- GdTlAs2O6 (P21), (100) surface: ML-r²SCAN surface energy 0.26 J/m²